These calculated values have been blurred a little, so none is exact

## 4H-silicon carbide, O$_{C}$-B$_{C}$
approximate DFT-HSE06 results
trap level E$_t$ − E$_v$ (0/+): 2.97 eV